Learned estimates of DFT results (not simulated directly).

[ML-r²SCAN+U] KVHBSb2S9 (P-1): Young's modulus = 19.4 GPa
[ML-DFT-r2SCAN] tetragonal SrCaTiNbSi₄Ir₄ (No. 123): Young's modulus = 174 GPa
[ML-DFT-r2SCAN] cubic NaBiSe₂ (No. 227): Young's modulus = 62 GPa
[ML-DFT-r2SCAN] monoclinic SrAuScS₃ (No. 11): Young's modulus = 71 GPa
[ML-DFT-PBEsol] trigonal LiLaAl₄Si₄ (No. 164): Young's modulus = 101 GPa
[ML-DFT-r2SCAN] Mn2Nb11Zn2B2PdW (Cmmm): Young's modulus = 204 GPa
[ML-DFT-r2SCAN] V2ScGa (P21): Young's modulus = 133 GPa
[ML-DFT-r2SCAN] monoclinic LaFeO₂ (No. 9): Young's modulus = 106 GPa
[ML-DFT-r2SCAN] Ba2Ir4GaGe3 (P-4m2): Young's modulus = 127 GPa
[ML-DFT-r2SCAN] ThFeSi2 (P3112): Young's modulus = 186 GPa
[ML-DFT-r2SCAN] rhombohedral NaMg₂ScO₄ (No. 166): Young's modulus = 220 GPa
[ML-r²SCAN+rVV10] MgSiN2 (Pna21): Young's modulus = 285 GPa
[ML-DFT-r2SCAN] Ho2Au5BeB2 (P4/mbm): Young's modulus = 115 GPa
[ML-DFT-r2SCAN] tetragonal ordered Hf₀.₅Ti₀.₅In (No. 123): Young's modulus = 152 GPa
[ML-DFT-r2SCAN] orthorhombic Ca₅Ag₂Si₂ (No. 64): Young's modulus = 47.1 GPa
[ML-DFT-r2SCAN] hexagonal Sc₅CoGe₃ (No. 193): Young's modulus = 141 GPa